amorphous Te52Ta48 oxide | ML-r2SCAN meta-GGA (remark: a learned potential made the glass) | formation energy: -2.1 eV/atom
amorphous Si42Ti33Y25 oxynitride with 40% N | ML-r2SCAN meta-GGA (remark: a learned potential made the glass) | formation energy: -2.4 eV/atom
glassy Ga–As–Te–Se (42 at.% Ga, 24 at.% As, 16 at.% Te and 18 at.% Se) | ML-r2SCAN+D3 (remark: a learned potential made the glass) | formation energy: -0.3 eV/atom
amorphous Si15Se69Te16 | ML-r2SCAN+D3 (remark: a learned potential made the glass) | formation energy: -0.1 eV/atom
glassy Si-Y-O-N (cation ratio Si:Y = 78:22, N/(N+O) = 0.4) | ML-r2SCAN meta-GGA (remark: a learned potential made the glass) | formation energy: -2.3 eV/atom
amorphous Te43Y41Al16 oxynitride with 10% N | ML-r2SCAN meta-GGA (remark: a learned potential made the glass) | formation energy: -2.4 eV/atom
amorphous Al67Se33 oxynitride with 11% N | ML-r2SCAN meta-GGA (remark: a learned potential made the glass) | formation energy: -2.5 eV/atom
glassy Ge–Si–As–Se (14 at.% Ge, 11 at.% Si, 19 at.% As and 56 at.% Se) | ML-r2SCAN+D3 (remark: a learned potential made the glass) | formation energy: -0.2 eV/atom
glassy Ga–Ge–Se (16 at.% Ga, 31 at.% Ge and 53 at.% Se) | ML-r2SCAN+D3 (remark: a learned potential made the glass) | formation energy: -0.3 eV/atom
amorphous Si70Y30 oxynitride with 5% N | ML-r2SCAN meta-GGA (remark: a learned potential made the glass) | formation energy: -3.1 eV/atom
glassy Si–Te–Se (12 at.% Si, 24 at.% Te and 64 at.% Se) | ML-r2SCAN+D3 (remark: a learned potential made the glass) | formation energy: -0.1 eV/atom
amorphous As69Al23Ti8 oxynitride with 24% N | ML-r2SCAN meta-GGA (remark: a learned potential made the glass) | formation energy: -1.8 eV/atom
glassy SiTaYOx (Si:Ta:Y = 66:21:13) | ML-r2SCAN meta-GGA (remark: a learned potential made the glass) | formation energy: -3.0 eV/atom
amorphous Si40Mg39Ti21 oxynitride with 25% N | ML-r2SCAN meta-GGA (remark: a learned potential made the glass) | formation energy: -2.5 eV/atom
amorphous Ge21Sb24Si7Se23Te25 | ML-r2SCAN+D3 (remark: a learned potential made the glass) | formation energy: 0.0 eV/atom
amorphous Si46Al30Mg16Ti8 oxynitride with 40% N | ML-r2SCAN meta-GGA (remark: a learned potential made the glass) | formation energy: -2.2 eV/atom
amorphous Ge28Sb13S59 | ML-r2SCAN+D3 (remark: a learned potential made the glass) | formation energy: -0.2 eV/atom
glassy Y-Te-O-N (cation ratio Y:Te = 82:18, N/(N+O) = 0.12) | ML-r2SCAN meta-GGA (remark: a learned potential made the glass) | formation energy: -2.9 eV/atom
glassy AlSiLaOx (Al:Si:La = 53:34:13) | ML-r2SCAN meta-GGA (remark: a learned potential made the glass) | formation energy: -3.1 eV/atom
glassy SiTaOx (Si:Ta = 58:42) | ML-r2SCAN meta-GGA (remark: a learned potential made the glass) | formation energy: -2.9 eV/atom
glassy SiYAlOx (Si:Y:Al = 55:32:13) | ML-r2SCAN meta-GGA (remark: a learned potential made the glass) | formation energy: -3.2 eV/atom
amorphous As90Al10 oxynitride with 36% N | ML-r2SCAN meta-GGA (remark: a learned potential made the glass) | formation energy: -1.3 eV/atom
amorphous As46Mg46Ta8 oxide | ML-r2SCAN meta-GGA (remark: a learned potential made the glass) | formation energy: -2.5 eV/atom
glassy Si–Te–S (27 at.% Si, 48 at.% Te and 25 at.% S) | ML-r2SCAN+D3 (remark: a learned potential made the glass) | formation energy: -0.2 eV/atom
glassy AlSiTaOx (Al:Si:Ta = 57:26:17) | ML-r2SCAN meta-GGA (remark: a learned potential made the glass) | formation energy: -3.0 eV/atom
amorphous Si72Ti16Ta12 oxide | ML-r2SCAN meta-GGA (remark: a learned potential made the glass) | formation energy: -2.9 eV/atom
amorphous Si48Y28La24 oxide | ML-r2SCAN meta-GGA (remark: a learned potential made the glass) | formation energy: -3.4 eV/atom
glassy Ga–Sb–Te (24 at.% Ga, 22 at.% Sb and 54 at.% Te) | ML-r2SCAN+D3 (remark: a learned potential made the glass) | formation energy: -0.2 eV/atom
amorphous La52Si48 oxynitride with 21% N | ML-r2SCAN meta-GGA (remark: a learned potential made the glass) | formation energy: -3.0 eV/atom
glassy Al-Ta-O-N (cation ratio Al:Ta = 71:29, N/(N+O) = 0.27) | ML-r2SCAN meta-GGA (remark: a learned potential made the glass) | formation energy: -2.5 eV/atom
glassy Ge–As–Te–S (16 at.% Ge, 8 at.% As, 54 at.% Te and 22 at.% S) | ML-r2SCAN+D3 (remark: a learned potential made the glass) | formation energy: 0.0 eV/atom
glassy SiSrYOx (Si:Sr:Y = 53:33:14) | ML-r2SCAN meta-GGA (remark: a learned potential made the glass) | formation energy: -3.2 eV/atom